Surrogate-model predictions

{"formula": "Fm-3m Cu(111) grown on P-31c Ti6O(0001)", "xc": "ML-predicted r2SCAN+rVV10", "work of separation [J/m²]": 4.08}